Machine-learning estimates for known or invented materials (not simulated directly).

Compound & Space group & System & Method & Remark & Result \\
\hline
Mg2Mn2Zn2Ga3Ir3 & F-43m & - & ML-r2SCAN meta-GGA & without LO-TO splitting & highest optical phonon frequency at Γ 284 cm^-1 \\
F$_{5}$Mn$_{2}$ & P$\bar{1}$ & - & ML-PBEsol+U & - & electronic dielectric constant 3.19 \\
I4/mcm Mo$_{5}$Si$_{3}$(101) on a P4/mmm TiAl(110) substrate & - & - & ML-r2SCAN+rVV10 & this method failed a lab check & work of separation 3.88 J m⁻² \\
Cu$_{2}$O$_{4}$W & P$\bar{1}$ & point defect C$_{\mathrm{O}}$ & ML-r2SCAN with HSE06 band edges & further charges may be stable & E(0/−) - E$_{VBM}$ 0.79 eV \\
Cl$_{6}$Cs$_{2}$Po & Fm$\bar{3}$m & - & ML-HSE06 hybrid DFT & - & predicted E$_{g}$ 3.96 eV \\
a-Hf$_{23.1}$Ca$_{18.9}$O$_{44.1}$N$_{13.9}$ & - & - & ML-r2SCAN+rVV10 & a learned potential made the glass & gravimetric density 6.72 g/cm^3 \\
Au$_{3}$Cu$_{8}$LiP$_{8}$Zr$_{4}$ & P$\bar{3}$m1 & - & ML-r2SCAN meta-GGA & - & shear modulus μ 47.7 GPa \\
Sr3Mg2GeCl12 & P21/c & - & ML-r2SCAN+rVV10 & - & effective mass of electrons 2.8 m₀ \\
Ag$_{2}$Au$_{2}$SnSr$_{9}$Ti$_{2}$ & Pm & - & ML-r2SCAN meta-GGA & - & ΔE$_{f}$ -0.31 eV atom⁻¹ \\
a-Zr$_{16}$Ti$_{9.3}$Te$_{8}$O$_{66.7}$ & - & - & ML-r2SCAN meta-GGA & a learned potential made the glass & static dielectric constant 21.9 \\
In0.625Ga0.375As/Ge on Ge(110) & - & - & ML-HSE06 with spin–orbit coupling & this method failed a lab check & conduction band lineup (second layer measured from the first layer) 0.34 eV \\
tetragonal Na2LaInS4 & I-4 & - & ML-HSE06 hybrid DFT & - & electronic dielectric constant 4.51 \\